Within ML-DFT (r2SCAN), hexagonal Ti₄MoBN₂(10-10) surface (P6₃/mmc) is found to have a work function of 3.8 eV.

Within ML-HSEsol, tetragonal MgGa₂Te₄ (I-4) (remark: without LO-TO splitting) is found to have a highest zone-center phonon frequency of 260 cm-1.

Within ML-r2SCAN+D3, GeAsSe glass (atomic ratio Ge:As:Se = 9:41:50) (remark: a learned potential made the glass) is found to have a formation energy of 0.0 eV/atom.

Within ML-DFT (r2SCAN), Ni2Pd2Mg (P4/mbm) is found to have a phonon-limited resistivity at 300 K of 9 μΩ cm.

Within ML-HSE06 + SOC, the ZnSe₀.₂₅Te₀.₇₅–Al₀.₅₆₂₅Ga₀.₄₃₇₅As₀.₄₃₇₅Sb₀.₅₆₂₅ heterointerface, (001) orientation, at the in-plane lattice constant of GaAs (remark: this method failed a lab check) is found to have a hole barrier from the first layer into the second of -0.4 eV.

Within ML-DD-r2SCANH with spin-orbit coupling, triclinic KHo₂CuSe₄ (P1) (remark: 4f levels left out) is found to have an estimated band gap of 2.3 eV.

Within ML-r2SCAN+rVV10, monolayer HfSe2 on NbSe2 is found to have a unrelaxed work of separation of 0.3 J/m².

The neutral point defect V_H in tetragonal RbKH₂Br₄ (I422) (H-rich) was studied in ML-r2SCAN+rVV10, where its formation energy equals 1.7 eV.

Within ML-r2SCAN with HSE06 band edges, the point defect S_N in tetragonal Zn₂GaPN₄ (I-4) (remark: further charges may be stable) is found to have a transition level above valence band (+1/0) of 3.8 eV.

hexagonal Zr₄ZnC₃(10-12) surface (P6₃/mmc) was studied in ML-DFT (r2SCAN), where its work function equals 3.2 eV.

orthorhombic WAlIn(010) surface (Cmcm) was studied in ML-RPBE, where its adsorption energy of S by RPBE equals -0.9 eV.

Within ML-r2SCAN with HSE06 band edges, the point defect Cl_O in rhombohedral AuOBr (R-3) (remark: further charges may be stable) is found to have a transition level above valence band (+1/0) of 1.5 eV.